Estimates for ideal, clean interfaces

a Cmc2₁ tungsten diphosphide (111)/P6₃/mmc tantalum disulfide (0001) junction was studied in ML-estimated r2SCAN+rVV10, where its ideal work of separation (W_sep) equals 1.09 J m⁻². the interface between chromium (110) and W-terminated ditungsten boride (001) was studied in ML-estimated r2SCAN+rVV10 (remark: this method has passed no lab check, and failed one on pairs that react), where its separation work equals 5.58 J m⁻². Within ML-estimated r2SCAN+rVV10, a P6₃/mmc lithium peroxide (0001)/Cmc2₁ Mg₂PN₃ (100) junction is found to have an ideal work of separation (W_sep) of 1.21 J m⁻². a P6/mmm hafnium diboride (101̄1)/Fm3̄m lithium telluride (110) junction was studied in ML-estimated r2SCAN+rVV10 (remark: this method failed a lab check: work of separation), where its ideal work of separation (W_sep) equals 1.21 J m⁻². Within ML-estimated r2SCAN+rVV10, P63/mcm Sc5Ge3(10-10) on P-4m2 InGaP2(112) [zincblende (110)] (remark: this method failed a lab check: work of separation) is found to have an ideal work of separation (W_sep) of 2.23 J m⁻². Within ML-estimated r2SCAN+rVV10, P4/mmm TiAlN2(001) [rock salt (100)] on Fm-3m ScSe(100) is found to have an ideal work of separation (W_sep) of 0.93 J m⁻². a P6₃/mmc Ti₂AlC (0001)/R3̄m RbSmSe₂ (101̄4) junction was studied in ML-estimated r2SCAN+rVV10 (remark: this method failed a lab check: work of separation), where its ideal work of separation (W_sep) equals 1.77 J m⁻². Within ML-estimated r2SCAN+rVV10, F-43m InSb(100) on Fm-3m NaI(100) is found to have an ideal work of separation (W_sep) of 0.39 J m⁻². Within ML-estimated r2SCAN+rVV10, a Pm3̄m Ti₃AlC (100)/Pm3̄m SrTl (100) junction is found to have an ideal work of separation (W_sep) of 2.23 J m⁻². a Pnma hafnium monosilicide (110)/Fm3̄m rubidium sulfide (110) junction was studied in ML-estimated r2SCAN+rVV10 (remark: this method failed a lab check: work of separation), where its ideal work of separation (W_sep) equals 1.2 J m⁻². Within ML-estimated r2SCAN+rVV10, a F4̄3m beryllium telluride (110)/Fm3̄m rubidium selenide (110) junction is found to have an ideal work of separation (W_sep) of 0.58 J m⁻². Within ML-estimated r2SCAN+rVV10, a P3₁21 germanium dioxide (101̄0)/Pnma lanthanum indate (110) junction is found to have an ideal work of separation (W_sep) of 2.22 J m⁻².